{"formula": "CrZnKF6", "sg": "P-31c", "xc": "ML-r2SCAN", "predicted Eg (with SOC) [eV]": 3.65}
{"formula": "Li7Ge2B3O12", "sg": "P-4", "xc": "ML-r2SCAN shifted to the HSE06 gap", "refractive index for 589 nm light polarised parallel to the c-axis": 1.66}